Values estimated by a neural network for materials that may not exist (not first-principles results):

Task: estimate the ML-DFT-r2SCAN result for Ba6Hf3Si2Bi2 [#12].
Answer: formation energy per atom -0.55 eV/atom

Task: estimate the ML-r²SCAN+rVV10 with HSE06 band edges result for a K_P center in ordered K2NaAs0.5P0.5 [#4] (optimal growth conditions for forming the defect) (remark: further charges may be stable).
Answer: defect formation energy E^f for a mid-gap Fermi level 1.15 eV

Q: What does ML-r²SCAN+rVV10 give for Ca2Mg2TiP4 [#132]?
A: The bulk modulus K is 57 GPa.

Q: What does ML-DFT-r2SCAN give for amorphous Co77Mo23 (remark: a learned potential made the glass)?
A: The energy of formation from the elements is 0.21 eV/atom.

Q: What does ML-HSE06+SOC give for the interface of GaAs with Al0.375In0.625P, (001) orientation, at the in-plane lattice constant of InP (remark: this method failed a lab check)?
A: The conduction band step from GaAs to In0.625Al0.375P is 0.56 eV.

Task: estimate the ML-DFT-r2SCAN result for a dilute As solute in Mg [Pm-3n].
Answer: solution energy relative to the elemental solute -0.88 eV

Task: estimate the ML-r²SCAN+rVV10 result for 33.3Ga2O3·44PbO·22.7TeO2 glass (remark: a learned potential made the glass).
Answer: energy of formation from the elements -1.62 eV/atom

Task: estimate the ML-HSE06+SOC result for ZnSe/ZnTe on GaAs(001) (remark: this method failed a lab check).
Answer: conduction band step from ZnSe to ZnTe 0.55 eV

Q: What does an ML model of a learned potential give for Ge26As34Te8Se32 glass?
A: The mass density is 4.57 g/cm^3.

Task: estimate the ML-DFT-r2SCAN result for GdBi2O4Cl [#123].
Answer: predicted energy gap 1.78 eV

Q: What does ML-DFT-r2SCAN give for CeYMn10Zn14 [#216]?
A: The formation energy per atom is -0.14 eV/atom.

Task: estimate the ML model of the study of adsorption in HSE06 (starting from r²SCAN's structures) result for the (201) facet of Zr3O5 [#12].
Answer: HSE06-calculated oxygen adsorption energy ΔE_O -1.94 eV

Task: estimate the ML-DFT-HSE06 result for the (111) facet of spinel ZnY2Se4 (from the bulk band edges).
Answer: IP 4.95 eV

Task: estimate the ML-r²SCAN+rVV10 result for Hf0.54Zr0.46O0.819N0.787 glass (remark: a learned potential made the glass).
Answer: energy of formation from the elements -2.69 eV/atom

Task: estimate the ML model of a dielectric-dependent hybrid+SOC result for the interface of BaSn0.75Hf0.25O3 with BaSnO3, (001) orientation, at the in-plane lattice constant of KTaO3 (remark: this method failed a lab check).
Answer: valence band step from BaSnO3 to BaHf0.25Sn0.75O3 0.04 eV

Task: estimate the ML model of a dielectric-dependent hybrid+SOC result for the interface of β-Al1.25In0.5Ga0.25O3 with β-Ga1.25Al0.75O3, (010) orientation, at the in-plane lattice constant of β-Al1.25Ga0.75O3 (remark: this method failed a lab check).
Answer: valence band step from β-Al0.75Ga1.25O3 to β-Al1.25In0.5Ga0.25O3 -0.09 eV